{"formula": "VN deposited on In2AsP(001)", "xc": "ML-r2SCAN", "specific interface energy γ_i [J/m2]": 0.82}
{"formula": "WC deposited on InP(110)", "xc": "ML-r2SCAN", "specific interface energy γ_i [J/m2]": 2.35}
{"formula": "TiSi on H-terminated diamond(001)", "xc": "ML-r2SCAN", "specific interface energy γ_i [J/m2]": 2.09}
{"formula": "VH2 on GaN(000-1)", "xc": "ML-r2SCAN", "specific interface energy γ_i [J/m2]": 0.84}
{"formula": "ScGa deposited on ZnO(10-10)", "xc": "ML-r2SCAN", "specific interface energy γ_i [J/m2]": -3.57}
{"formula": "OsB2 deposited on Si(100)", "xc": "ML-r2SCAN", "specific interface energy γ_i [J/m2]": 1.37}
{"formula": "LaOs2 on ZnS(001)", "xc": "ML-r2SCAN", "specific interface energy γ_i [J/m2]": -1.66}
{"formula": "IrTe2 on AlGaN2(10-10)", "xc": "ML-r2SCAN", "specific interface energy γ_i [J/m2]": 1.93}
{"formula": "NiAl deposited on Ge(110)", "xc": "ML-r2SCAN", "specific interface energy γ_i [J/m2]": 1.20}
{"formula": "TaC deposited on BP(110)", "xc": "ML-r2SCAN", "specific interface energy γ_i [J/m2]": 1.82}
{"formula": "RuAl on CdTe(001)", "xc": "ML-r2SCAN", "specific interface energy γ_i [J/m2]": 1.02}
{"formula": "OsO2 deposited on diamond(110)", "xc": "ML-r2SCAN", "specific interface energy γ_i [J/m2]": 3.08}